Approximate values: calculated results with some random noise added.

Estimated segregation energy at the deepest site for Mg solute in Mo at 450 K (approximate r2SCAN meta-GGA): about -0.66 eV.
The approximate r2SCAN meta-GGA data give the segregation energy at the deepest site for N solute in Co at 750 K as -1.2 eV.
The value we adopt for the approximate r2SCAN meta-GGA segregation energy at the deepest site of Si in Pd at 400 K is about -1.62 eV.
Modelling Pb solute in Au at 650 K with approximate r2SCAN meta-GGA, one finds that the segregation energy at the deepest site is -0.81 eV.
Approximate r2SCAN meta-GGA puts the segregation energy at the deepest site for Mg solute in Pd at 650 K at 0.04 eV.
